Pb₂HgF₆ (#64) was studied in ML-r2SCAN shifted to the HSE06 gap, where its refractive index n (λ = 589 nm) equals 1.9.
C28H20N2O4 (P-1) was studied in ML-r2SCAN+rVV10 shifted to the HSE06 gap, where its refractive index n (λ = 589 nm) equals 2.0.
CsKCd₂P₂ (#166) was studied in ML-r2SCAN+rVV10 shifted to the HSE06 gap, where its refractive index n (λ = 589 nm) equals 3.0.
Within ML-r2SCAN+rVV10 shifted to the HSE06 gap, K₂NaH₃ (#63) is found to have a refractive index n (λ = 589 nm) of 1.7.